Surrogate-model predictions

Calculations on a nearest-neighbor Fᵢ–Coᵢ pair in ferroelectric orthorhombic HfO₂ with ML-HSE06 yield a binding energy (energy released on pairing) for Coᵢ⁺² + Fᵢ⁻¹ -> (Coᵢ-Fᵢ)⁺¹ of 0.6 eV.